Estimated by a model fitted to DFT

Compound & Functional & Remark & Result \\
\hline
TaSb2(10-1) (C2/m)/Nb3Si2(110) (P4/mbm) stack & ML-estimated r2SCAN+rVV10 & - & ideal work of separation (W_sep) 3.16 J/m² \\
FePt(101) (P4/mmm)/FeP2(010) (Pnnm) stack & ML-estimated r2SCAN+rVV10 & this method failed a lab check: work of separation & ideal work of separation (W_sep) 3.05 J/m² \\
P-62m TaN(10-10) on P42/mnm MoO2(001) & ML-estimated r2SCAN+rVV10 & - & ideal work of separation (W_sep) 3.11 J/m² \\
P63/mmc Zr(10-10) on R-3m PtTe(0001) & ML-estimated r2SCAN+rVV10 & - & ideal work of separation (W_sep) 2.34 J/m² \\
HfTe5(010) (Cmcm)/Ti2AlN(10-10) (P63/mmc) stack & ML-estimated r2SCAN+rVV10 & - & ideal work of separation (W_sep) 0.83 J/m² \\
Cmcm SrSn(111) on Pm-3m Ba3SnO(110) & ML-estimated r2SCAN+rVV10 & - & ideal work of separation (W_sep) 0.67 J/m² \\
Ru(0001) (P63/mmc)/RbLuO2(0001) (R-3m) stack & ML-estimated r2SCAN+rVV10 & this method failed a lab check: work of separation & ideal work of separation (W_sep) 0.54 J/m² \\
RuO2(110) (rutile structure) covered by Y(0001) & ML-estimated r2SCAN+rVV10 & this method has passed no lab check, and failed one on pairs that react & separation work 5.65 J/m² \\